# Neural-network predictions for possibly hypothetical materials

When the (310) surface of BaSO4 (I41/a) is calculated with ML-r2SCAN, the hydrogen adsorption energy calculated with the r²SCAN functional is 1.48 eV.

When amorphous silicon magnesium titanium oxide (Si₀.₆₇Mg₀.₂₈Ti₀.₀₅O₁.₇₂) is calculated with ML-r2SCAN (remark: a learned potential made the glass), the formation energy E_f is -2.92 eV per atom.

We ran ML-r²SCAN with HSE06 band edges on a vacancy on the As sublattice (V_As) in Sr₃Cu₂Zn₂As₄ (P3̄m1, trigonal) (remark: further charges may be stable) and found that its charge-state transition level (0/-) referenced to the VBM is 0.37 eV.

We ran an ML model of a learned potential on amorphous Ge₂₆Sr₁₄O₄₈N₁₂ and found that its density is 4.11 g/cc.